Neural-network predictions (not calculations):

With ML-r2SCAN, we obtain for Hf2CuSn in P21/m a C11 of 203 GPa.

With ML-r2SCAN, we obtain for ordered Hf1.5Zr0.5Rh in P4mm a C11 of 230 GPa.

With ML-r2SCAN, we obtain for Tl2Si2Se5 in Cmcm a C11 of 35 GPa.

Calculations on Mg2Ni2Rh in C2/m with ML-r2SCAN yield a C11 of 197 GPa.

With ML-r2SCAN, we obtain for HgSiSe3 in C2221 a C11 of 49 GPa.

With ML-r2SCAN+rVV10, we obtain for C13H8N2O5 in P-1 a C11 of 24 GPa.

Calculations on Au3Pt4Pd9Ni2Mn7 in Pm with ML-r2SCAN yield a C11 of 240 GPa.

Calculations on Ti23Sc6 in Fm-3m with ML-r2SCAN yield a C11 of 149 GPa.

With ML-r2SCAN, we obtain for Cu5Pt4Zn in P4/mmm a C11 of 281 GPa.

With ML-r2SCAN, we obtain for ordered SnSe0.25S0.75 in P-4m2 a C11 of 68 GPa.

With ML-r2SCAN, we obtain for Al3Au4Pt in R-3m a C11 of 215 GPa.

With ML-r2SCAN, we obtain for Hf2Si in P-1 a C11 of 272 GPa.